Estimates, from a fitted model

Yes — the room-temperature ML-estimated total thermal conductivity of KSrBr3 (Pnma) is 0.63 W m⁻¹ K⁻¹.

Yes — the room-temperature ML-estimated fundamental band gap of Ge3P4 is 1.29 eV.